Calculated results with some random noise added

With approximate HSE, we obtain for Ca on Hf's site next to interstitial H in monoclinic HfO2 (P21/c) (remark: the host may rearrange around Ca_Hf–H_i(+2); the host may rearrange around Ca_Hf(0)) a pair binding energy (Ca_Hf⁰ + Hᵢ⁺ + h⁺ -> (Ca_Hf-Hᵢ)²⁺, > 0 is attractive) of 0.66 eV. Calculations on phosphorus at the sulfur position next to a molybdenum-site vacancy in 2H-MoS₂ with approximate HSE (remark: P_S–v_Mo(0) can rearrange into a lower defect; P_S–v_Mo can rearrange into a lower defect) yield a pair binding energy (neutral pair from neutral constituents, > 0 is attractive) of 2.15 eV. Calculations on B on Si's site next to interstitial H in 4H-SiC (P63mc) with approximate HSE yield a pair binding energy (B_Si⁻ + Hᵢ⁺ -> (B_Si-Hᵢ)⁰, > 0 is attractive) of 1.88 eV. With approximate HSE, we obtain for fluorine at the oxygen position next to a fluorine interstitial in m-ZrO₂ (remark: F_O–F_i(+2) can rearrange into a lower defect; F_O–F_i can rearrange into a lower defect; F_i(+1) can rearrange into a lower defect; F_i can rearrange into a lower defect) a pair binding energy (F_O⁺ + Fᵢ⁺ -> (F_O-Fᵢ)²⁺, > 0 is attractive) of -0.21 eV. Calculations on indium at the gallium position next to silicon at the arsenic position in GaAs with approximate HSE yield a pair binding energy (EF at the CBM, > 0 is attractive) of -0.08 eV. Calculations on aluminum at the hafnium position next to lanthanum at the zirconium position in monoclinic HfZrO₄ (Pc) (compositionally ordered alloy) with approximate HSE (remark: Al_Hf–La_Zr can rearrange into a lower defect) yield a pair binding energy (EF at midgap, > 0 is attractive) of 0.18 eV. Calculations on magnesium at the aluminum position next to magnesium at the aluminum position in AlN with approximate HSE yield a pair binding energy (EF at midgap, > 0 is attractive) of -0.48 eV. Calculations on a lanthanum–oxygen divacancy in rhombohedral LaAlO₃ with approximate HSE yield a pair binding energy (V_La²⁻ + V_O²⁺ -> (V_La-V_O)⁰, > 0 is attractive) of 1.03 eV. With approximate HSE, we obtain for carbon at the nitrogen position next to hafnium at the silicon position in beta-Si₃N₄ a pair binding energy (EF at the VBM, > 0 is attractive) of -0.62 eV. With approximate HSE, we obtain for a germanium substitutional next to a carbon interstitial in Si a pair binding energy (neutral pair from neutral constituents, > 0 is attractive) of 0.15 eV. Calculations on carbon at the nitrogen position next to a lithium interstitial in GaN with approximate HSE (remark: the host may rearrange around C_N(+3)) yield a pair binding energy (EF at the VBM, > 0 is attractive) of -0.5 eV. With approximate HSE, we obtain for gallium at the aluminum position next to gallium at the aluminum position in θ-Al₂O₃ (C2/m) (remark: some electrons of Ga_Al–Ga_Al(-2) may be the host's own; the host may rearrange around Ga_Al–Ga_Al(-2)) a pair binding energy (Ga_Al⁰ + Ga_Al⁰ + 2 e⁻ -> (Ga_Al-Ga_Al)²⁻, > 0 is attractive) of 0.3 eV.